Pm-3n Mo3Ga(110) on C2/m BiSe2(10-1) by ML-r2SCAN+rVV10 with HSE06 band edges (remark: this method failed a lab check) -> electron barrier 0.45 eV
TiTe$_{2}$(0001)/Sc$_{2}$Se$_{3}$(001) stack by ML-r2SCAN+rVV10 with HSE06 band edges (remark: this method failed a lab check) -> electron barrier 0.91 eV